Machine-learning estimates for materials that may not exist:

Q: What does ML-r²SCAN give for tetragonal strontium palladium sulfide (SrPd2S3) (space group P41212, tetragonal)?
A: The largest shear component of the piezoelectric strain tensor is 1.54 pC/N.

Task: estimate the ML-r2SCAN+rVV10 result for monoclinic SeTh5N3 (space group Pm, monoclinic).
Answer: Young's modulus (Y) 133 GPa

Task: estimate the ML-r2SCAN+rVV10 result for monoclinic Ti-Mn-Hg-Bi compound Ti7Mn7HgBi16 (space group P2/m, monoclinic).
Answer: spectral reflectance R(λ) at 450 nm 52.8 %

Q: What does ML-r²SCAN give for rhombohedral calcium magnesium molybdenum oxide (Ca2MgMoO6) (space group R3, rhombohedral)?
A: The electron effective mass for density of states calculations is 7.7 m₀.

Task: estimate the ML-r2SCAN+rVV10 result for a β-Lu2Si2O7(010)/monoclinic PbTi3O7(100) junction.
Answer: closest atomic contact across the interface 2.03 Å

Task: estimate the ML-r2SCAN+rVV10 result for monoclinic terbium scandium gallium hydride (Tb5Sc5Ga2H15) (space group Pc, monoclinic).
Answer: lowest plasmon frequency 13.6 eV

Q: What does ML-r²SCAN give for monoclinic barium thallium silver arsenide (Ba3Tl24Ag9As8) (space group C2/m, monoclinic)?
A: The width of the hyperbolic region is 0.000 eV.

Task: estimate the ML-r²SCAN result for orthorhombic Al-Fe-Zn compound Al5Fe6Zn (space group Immm, orthorhombic).
Answer: charge-current spin polarization Pj 34 %

Q: What does ML-r2SCAN+rVV10 give for orthorhombic Sc4SbSe2 (space group Cmcm, orthorhombic)?
A: The net magnetization is 0.001 μB per atom.

Q: What does ML-r²SCAN give for Hf3ZrC2 (space group P-3m1)?
A: The Debye temperature TD is 317 K.

Q: What does ML-r²SCAN give for orthorhombic Y3MgRhPt2Ga2 (space group Amm2, orthorhombic)?
A: The ε″ (interband, 1 eV) is 37.3.

Q: What does ML-r2SCAN + SOC give for monoclinic cesium sodium oxide (CsNaO) (space group P21/c, monoclinic)?
A: The valence-band spin splitting Δv is 0.00 meV.